Machine-learning estimates for known or invented materials (not first-principles results).

Calculations on hexagonal Zr5ZnPb3 (P63/mcm) with ML-r²SCAN yield a lowest plasmon of 15.7 eV.